formula, symmetry, case, method, remark, result
Hf, "P6_3/mmc, #194", dilute Sn solute, ML-DFT-r2SCAN, -, solution energy relative to the elemental solute -0.83 eV
ScTaIr2Sb2, "Pmn2_1, #31", B_Ta, ML-DFT-HSE06, further charges may be stable, ε(+/0) − Ev 0.02 eV
Rb2MoAsSe4 (1 1 0) surface, "I-4, #82", -, ML-DFT-r2SCAN, -, γ_surf 0.15 J/m2
AgInSnS4, "Imma, #74", -, ML-r2SCAN and r2SCAN+rVV10, -, electronic dielectric constant 7.47
PbSnO3/K0.5Na0.5SbO3 on Ba0.5Sr0.5Sn0.25Ge0.75O3(001), -, -, an ML model of a dielectric-dependent hybrid + SOC, this method failed a lab check, conduction band offset ΔEc (positive if lower in PbSnO3) -1.96 eV
CrInF6, "R-3, #148", -, ML-r2SCAN+U, -, bulk modulus B0 29.3 GPa
LaAl0.75Y0.25O3/KTaO3 on SrZrO3(001), -, -, an ML model of a dielectric-dependent hybrid + SOC, this method failed a lab check, valence band offset ΔEv (positive if lower in KTaO3) -0.07 eV
CsTaP2, I-42d, (100) surface, ML-r2SCAN+rVV10, -, ionization potential (IP) 3.81 eV
La10O10TeS4, P-3m1, (01-15) surface, ML-DFT-r2SCAN, -, ionization potential (IP) 3.76 eV
ScMnMo, "Imma, #74", -, ML-DFT-r2SCAN, -, shear modulus μ 55 GPa
Ba4Pb2Ga3Ta3O18, "Imm2, #44", -, ML-DFT-HSE06, -, predicted bandgap 4.56 eV
La2AlRhO6 (0 1 0) surface, "Pmc2_1, #26", -, ML-DFT-r2SCAN, -, γ_surf 1.56 J/m2
P-421m BaS3(001) on C2/m Al2O3(100), -, -, ML-r2SCAN+rVV10 with HSE06 band edges, -, valence band offset ΔEv (positive if lower in Al2O3) 1.01 eV
Fr2RbGaF6, "Fm-3m, #225", -, ML-DFT-r2SCAN, -, predicted bandgap 6.88 eV
rhombohedral MoB2(10-14) on orthorhombic Ca2Ge(100), -, -, ML-r2SCAN+rVV10 with HSE06 band edges, this method failed a lab check, barrier height ΦBn 0.44 eV
interface between a-Hf0.7Si0.3O2 and Ga2AsSb, -, -, ML-r2SCAN with hybrid band edges, a learned potential made the glass; this method failed a lab check, electron barrier height 2.94 eV
NaCuS2, "Cmcm, #63", -, ML-DFT-HSE06, -, predicted bandgap 1.04 eV
"AlP0.9375As0.0625/GaAs, pseudomorphic on GaP(110)", -, -, ML-HSE06 + SOC, this method failed a lab check, valence band offset ΔEv (positive if lower in GaAs) -1.31 eV
Pd3Al (1 1 0) surface, "Fm-3m, #225", -, ML-DFT-r2SCAN, -, vacuum work function 4.73 eV
CdZnSi2P4, "I-4, #82", Fe_Si, ML-r2SCAN with HSE06 band edges, further charges may be stable, ε(0/-) − Ev 0.78 eV
CaCdMnSiO6, "Cmce, #64", -, ML-r2SCAN+U, -, mh 3.8 m_0
Hg6Ba2HfTi7O24, R3, -, ML-r2SCANh, -, electronic dielectric constant 5.74
amorphous SiO2/HfO2 with an oxide layer of 75% Po and 25% Lu, -, -, ML-DFT-r2SCAN, a learned potential made the glass; this method failed a lab check; the HfO2 is largely crystalline, threshold-voltage change (ΔVTH) -0.772 V
MoIr3/ZnTe(001) interface, -, -, ML-DFT-r2SCAN, -, interface energy E_int 1.63 J/m2